Estimates, from a fitted model

# ML-estimated electrical resistivity ρ [μΩ cm]; ML-estimated average volume per atom [Å^3]; ML-estimated Vickers hardness [GPa]; ML-estimated rigidity modulus [GPa]
Ca0.2Sr0.8, 21 52.9 0.414 6.0
PrPt2B2N, 110 13.12 10.6 85
Tb11P4In9 (Cmmm), 62 24.6 3.95 44.4
CeVAs3, 170 19.81 4.86 49.1
GdB4Os4 (P4_2/n), 140 12.51 15.6 111
LaAl0.51Si1.49, 55 22.4 5.2 46.1
YSb2Pd2, 46 21.0 2.91 23.6
Pt3Se4, 45 19.62 2.27 33.4